a (010)-oriented KH2AsO4 surface (space group No. 43) (from the bulk band edges) was studied in ML-HSE06 hybrid DFT, where its VBM depth below vacuum equals 8.17 eV.
Within ML-r²SCAN+rVV10, a-Ge0.44Te0.29Se0.27 (remark: a learned potential made the glass) is found to have a density of 5.10 g cm⁻³.
Within ML-r2SCAN meta-GGA, the Si(110)–ZrCu5 interface, with W segregation is found to have an interface energy of 0.57 J/m².
1L-phosphorene contacted by Td-MoTe2 was studied in ML-r²SCAN+rVV10 with HSE06 band edges (remark: this method failed a lab check), where its n-type barrier height equals 0.93 eV.
Y2Cu3Al5 (space group No. 99) was studied in ML-r2SCAN meta-GGA, where its incompressibility equals 97 GPa.
K4Li3Ti2I3O18 (space group No. 1) was studied in ML-r2SCAN meta-GGA, where its hole eff. mass equals 13.9 m0.
KI(100)/hexagonal MgS(11-20) was studied in ML-r²SCAN+rVV10 with HSE06 band edges, where its band offset VBM(film) − VBM(substrate) equals 0.26 eV.
Within ML-r²SCAN with hybrid band edges, the a-Gd0.7Ge0.3O1.65/1L-MoSe2 interface (remark: a learned potential made the glass; this method failed a lab check) is found to have a conduction band offset (insulator relative to the semiconductor) of 2.32 eV.